Te vacancy in K4Cu2Te2S in I-42m (in the growth that favours it most) was studied in ML-r2SCAN+rVV10 with HSE06 band edges (remark: further charges may be stable), where its formation energy with Fermi level in mid gap equals 2.42 eV. an InAs₁₋ₓPₓ (x = 0.5)/InₓAl₁₋ₓP (x = 0.75) heterostructure, strained to In₀.₈₇₅Al₀.₁₂₅As (001) was studied in ML-HSE06 with spin–orbit coupling (remark: this method failed a lab check), where its electron barrier from the first layer into the second equals 0.53 eV. Within ML-LDA, the (010) face of Ag14 Al1 Zn1 in Amm2, #38 is found to have a surface energy of 1.23 J/m². Within ML-r2SCAN, Te in Ta at 450 K is found to have a free energy of segregation to grain boundaries of -0.97 eV. Within ML-r2SCAN+rVV10, Ni₂Ge (100) on WS₂ (0001) (remark: this method failed a lab check) is found to have a work of separation of 1.05 J/m². The (0001) surface of P2Te2Se in R-3m was studied in ML-r2SCAN+rVV10, where its ionization energy equals 4.89 eV. The (011) face of Ag1 S2 Sm1 in P2₁2₁2, #18 (from the bulk band edges) was studied in ML-HSE06 (remark: 4f levels left out), where its ionization energy equals 5.97 eV. Within ML-r2SCAN+rVV10, C28H24HgN2O2S2 in P-1 is found to have a hole mass of 8.9 m_e. Within an ML model of a dielectric-dependent hybrid with spin–orbit coupling, a β-(AlₓGa₁₋ₓ)₂O₃ (x = 0.625)/β-Ga₂O₃ heterostructure, strained to β-Ga₂O₃ (001) (remark: this method failed a lab check) is found to have a hole barrier from the first layer into the second of -0.18 eV. Within ML-r2SCAN+rVV10, ZnGa(CN2)N in Pmc21 is found to have a formation energy of -0.31 eV per atom. the LaOS (110)/monoclinic BiVO₄ (110) heterojunction, fit 2 was studied in ML-r2SCAN+rVV10 with HSE06 band edges, where its valence offset (film less substrate) equals 2.24 eV. Na3 Np1 S6 Sr2 in R3m, #160 was studied in ML-HSE06, where its electronic permittivity equals 4.56. The (104) face of B66 Ba13 in P4/mmm, #123 was studied in ML-RPBE, where its adsorption energy of NH2 by RPBE equals -1.12 eV. TaTi on HfO₂, interfacial oxygen 4.5 nm⁻² was studied in ML-r2SCAN (remark: a learned potential made the glass; this method failed a lab check), where its effective work function equals 3.73 eV. Within ML-r2SCAN, amorphous Al₀.₄₅Si₀.₃₅Sc₀.₂Ox (remark: a learned potential made the glass) is found to have a formation energy of -3.15 eV/atom. Ag1 O5 Se2 in C2/c, #15 (calculated at 300 K) was studied in ML-r2SCAN+rVV10, where its isotopically pure lattice thermal conductivity equals 2.02 W/(m K). Within ML-r2SCAN, the (110) face of Ag1 Ca8 Rh2 in Cm, #8 is found to have an adsorption energy of H by r2SCAN of -0.73 eV. Within ML-r2SCAN+rVV10, C₁₅H₁₅NO₃ in P2₁, #4 is found to have an electron effective mass of 7.5 electron masses. Within ML-HSE06, the (310) face of ytterbium dioxide in C2/m, #12 (from the bulk band edges) is found to have an ionization energy of 6.71 eV. Within ML-r2SCAN with HSE06 band edges, an arsenic antisite on the phosphorus site in As3 Be2 P1 Si2 in C2, #5 (at the chemical potential limit most favorable to the defect) (remark: further charges may be stable) is found to have a formation energy with Fermi level in mid gap of -0.06 eV. Co2 Sn13 in P1̄, #2 was studied in ML-r2SCAN, where its estimated band gap equals 0.00 eV. Within ML-HSE06 with spin–orbit coupling, an In₀.₈₁₂₅Al₀.₁₂₅Ga₀.₀₆₂₅As/Al₀.₇₅Ga₀.₂₅As₀.₂₅Sb₀.₇₅ heterostructure, strained to GaSb (110) (remark: this method failed a lab check) is found to have a hole barrier from the first layer into the second of -0.25 eV. As4 Mg3 Mn3 O16 in P2₁/c, #14 was studied in ML-r2SCAN+U (remark: without LO-TO splitting), where its highest zone-center phonon equals 901 cm⁻¹. a ZrRh₃/Ga₂AsSb (110) Schottky contact was studied in ML-r2SCAN, where its interface energy equals 0.19 J/m².